# Neural-network predictions for materials that may not exist

When Ba3Ra9Te4Ir8O36 (Cmm2) is calculated with ML-r2SCAN+U, the frequency of the highest phonon mode is 795 cm^-1. We ran ML-DFT-r2SCAN on AlMnNd3S7 (Pmmn) and found that its frequency of the highest phonon mode is 503 cm^-1. We ran ML-r2SCAN+rVV10 on Ca4SSb2 (I4/mmm) and found that its frequency of the highest phonon mode is 391 cm^-1. We ran ML-r2SCAN+rVV10 on Ga2In2S5 (P2_12_12_1) and found that its frequency of the highest phonon mode is 402 cm^-1. We ran ML-DFT-r2SCAN on CaAl16Zn3P12S10 (P21/c) and found that its frequency of the highest phonon mode is 534 cm^-1. When MnPdTeO6 (P-31c) is calculated with ML-r2SCAN+U, the frequency of the highest phonon mode is 678 cm^-1. We ran ML-DFT-r2SCAN on BaV2HfO8 (P-3) and found that its frequency of the highest phonon mode is 1010 cm^-1. When Ag4BaCaSe4Sn2Te4 (P3_121) is calculated with ML-DFT-r2SCAN, the frequency of the highest phonon mode is 235 cm^-1. When NaPrTe2 (R-3m) is calculated with ML-r2SCAN+rVV10, the frequency of the highest phonon mode is 181 cm^-1. When Al4As4HgS (R3m) is calculated with ML-DFT-r2SCAN, the frequency of the highest phonon mode is 442 cm^-1. When ZrF4 (zirconium fluoride) (I4_1/a) is calculated with ML-r2SCAN+U, the frequency of the highest phonon mode is 655 cm^-1. When BrCa4HN2 (R3m) is calculated with ML-DFT-r2SCAN, the frequency of the highest phonon mode is 837 cm^-1. We ran ML-DFT-r2SCAN on RbVN2 (Cmce) and found that its frequency of the highest phonon mode is 1035 cm^-1. When As2S6Y (R3) is calculated with ML-r2SCAN+rVV10, the frequency of the highest phonon mode is 413 cm^-1. We ran ML-DFT-r2SCAN on AsBrEuO2 (P2_1/m) and found that its frequency of the highest phonon mode is 732 cm^-1. When K4NiF6 (R-3c) is calculated with ML-r2SCAN+U, the frequency of the highest phonon mode is 424 cm^-1. We ran ML-DFT-r2SCAN on CaY4O7 (C2/c) and found that its frequency of the highest phonon mode is 647 cm^-1. We ran ML-r2SCAN+rVV10 on Cl5Ge2K (I4/mcm) and found that its frequency of the highest phonon mode is 299 cm^-1. We ran ML-r2SCAN+rVV10 on BiMgPr (F-43m) and found that its frequency of the highest phonon mode is 217 cm^-1. We ran ML-DFT-r2SCAN on Ca3CuO16Se4 (Cmcm) and found that its frequency of the highest phonon mode is 991 cm^-1. We ran ML-DFT-r2SCAN on AlCaF6Na (P-31c) and found that its frequency of the highest phonon mode is 684 cm^-1. When MgMnS3Sr (Pnma) is calculated with ML-r2SCAN+rVV10, the frequency of the highest phonon mode is 393 cm^-1. When Mg2InPN4 (Pmn21) is calculated with ML-DFT-r2SCAN, the frequency of the highest phonon mode is 988 cm^-1. We ran ML-r2SCAN+U+rVV10 on AgCuF6 (P-1) and found that its frequency of the highest phonon mode is 620 cm^-1.